# Surrogate-model predictions (not calculations)

ML-r2SCAN+U and HSE06 run on MgMnTeO6 (space group #8) finished: square of the maximum thickness-mode electromechanical coupling factor = 0.45 %
ML-r2SCAN+U and HSE06 run on PbMnSi3O9 (space group #188) finished: square of the maximum thickness-mode electromechanical coupling factor = 0.16 %
ML-r2SCAN+rVV10 and r2SCAN run on LaInPdS4 (space group #4) finished: square of the maximum thickness-mode electromechanical coupling factor = 1.18 %
ML-r2SCAN+rVV10 and r2SCAN run on LaMgP2Se6 (space group #146) finished: square of the maximum thickness-mode electromechanical coupling factor = 0.37 %
ML-r2SCAN and HSE06 run on GaCrBiO6 (space group #102) finished: square of the maximum thickness-mode electromechanical coupling factor = 0.27 %
ML-r2SCAN+U and PBEsol+U run on Ca3TiMo2O9 (space group C2) finished: square of the maximum thickness-mode electromechanical coupling factor = 0.62 %
ML-DFT (r2SCAN) run on Ba2BiAsO6 (space group #36) finished: square of the maximum thickness-mode electromechanical coupling factor = 1.23 %
ML-DFT (r2SCAN) run on CuZn7O8 (space group Fdd2) finished: square of the maximum thickness-mode electromechanical coupling factor = 4.11 %
ML-DFT (r2SCAN) run on Bi2Au2O2TeSe (space group #99) finished: square of the maximum thickness-mode electromechanical coupling factor = 1.87 %
ML-DFT (r2SCAN) run on La3PO4 (space group #173) finished: square of the maximum thickness-mode electromechanical coupling factor = 0.88 %
ML-DFT (r2SCAN) run on AgMg2InS4 (space group #121) finished: square of the maximum thickness-mode electromechanical coupling factor = 1.66 %
ML-r2SCAN+rVV10 and r2SCAN run on TlCu16B15S32 (space group #81) finished: square of the maximum thickness-mode electromechanical coupling factor = 0.16 %